* SrCu3Si2Pd12 (#150): ML-DFT-r2SCAN plasma frequency 3.58 eV
* Rh10Ni24Co2MnSc3 (#14): ML-DFT-r2SCAN plasma frequency 3.20 eV
* Pt2RhCa2 (#71): ML-DFT-r2SCAN plasma frequency 4.12 eV
* Sc4SiPS2 (#139): ML-DFT-r2SCAN plasma frequency 3.83 eV
* NiRhZn3 (C2/m): ML-DFT-r2SCAN plasma frequency 4.74 eV
* RhCrSe4 (#12): ML-r²SCAN+rVV10, from the Fermi surface mean plasma frequency 2.99 eV
* MoV3Se8 (#6): ML-r²SCAN+rVV10 plasma frequency 0.83 eV
* CuNb3Ti4 (#123): ML-DFT-r2SCAN plasma frequency 4.27 eV
* Pd4MgSi (Pnma): ML-DFT-r2SCAN plasma frequency 4.36 eV
* Pt3Ag3LaAc (#164): ML-DFT-r2SCAN plasma frequency 3.99 eV
* Pd5LaAs (#123): ML-DFT-r2SCAN plasma frequency 3.25 eV
* Sn4RhLi (#140): ML-DFT-r2SCAN plasma frequency 2.99 eV
* Zn5La3Er2 (#115): ML-DFT-r2SCAN plasma frequency 3.06 eV
* Sn12Ge5Sb8Mo5 (#63): ML-DFT-r2SCAN plasma frequency 1.67 eV
* ZnFe3N4 (I-42m): ML-DFT-r2SCAN plasma frequency 2.02 eV
* Er9Ga18SiAg (P21/m): ML-DFT-r2SCAN plasma frequency 2.87 eV